Estimated by a model fitted to DFT

ML-predicted HSE06 predicts that Fe_i in the +3 charge state in C in Fd-3m (diamond-cubic) has an activation energy for migration of 2.38 eV.
ML-HSE06 gives the Ga_Mg substitutional defect and a single Cr interstitial on neighbouring sites in periclase (MgO) a binding energy evaluated at the valence band's top of -1.14 eV.
ML-predicted HSE06 gives C on Si's site next to I on C's site in 4H-SiC (remark: shallow levels aren't counted) a E(+3/+2) − E_VBM of 1.3 eV.
ML-estimated HSE06 gives a vacancy on the Ga site paired with the Zn vacancy in InGaZnO4 in P2/m (an ordered alloy) (remark: shallow levels aren't counted) a transition level above valence band (-2/-4) of 2.34 eV.
ML-estimated HSE06 predicts that the 1NN complex of a single Cu interstitial with interstitial H in monoclinic HfO2 (remark: shallow levels aren't counted) has a ε(0/-2) − E_V of 5.2 eV.
estimated HSE06 gives a single F atom replacing N in the first coordination shell of C occupying one Ga site in wurtzite GaN a neutral binding energy of 2.12 eV.
ML-predicted HSE06 predicts that the Na-on-Zr substitution as a nearest neighbour of the In_Zr substitutional defect in HfZrO4 in Pc (an ordered alloy) has a complex binding energy for total charge -4 of -0.37 eV.
estimated HSE06 gives Sn at a site normally held by Si paired with the C-on-O substitution at nearest-neighbour distance in Si2N2O in Cmc21 a binding energy associated with C_O(0) + Sn_Si(0) → C_O–Sn_Si(0) of 0.34 eV.
estimated HSE06 predicts that an interstitial Ni atom as a nearest neighbour of a single Mn interstitial in silicon has a binding energy (Fermi level at the conduction band's bottom) of 0.34 eV.
ML-HSE06 gives substitutional Sr on the B site adjacent to an interstitial K atom in h-BN in P63/mmc (remark: shallow levels aren't counted) a depth of the +1/0 level below the CBM of 4.22 eV.
ML-estimated r2SCAN predicts that the Ta_Ga–V_Ga complex in the -1 charge state in GaAs (zinc-blende) has a kinetic barrier to long-range diffusion of 1.98 eV.
ML-estimated HSE06 predicts that interstitial potassium beside tungsten replacing a zirconium atom in monoclinic ZrO2 in P21/c has a binding energy (positive if they attract) (Fermi level at mid-gap) of -0.11 eV.
estimated HSE06 predicts that a complex of the Si monovacancy and the Al_Si substitutional defect at nearest-neighbour separation in alpha-quartz SiO2 (remark: shallow levels aren't counted) has a +1/0 level relative to the VBM of 0.8 eV.
surrogate HSE06 gives the C_Sc-V_O complex in bixbyite Sc2O3 (remark: shallow levels aren't counted) a (-3/-4) level measured from the valence band maximum of 5.27 eV.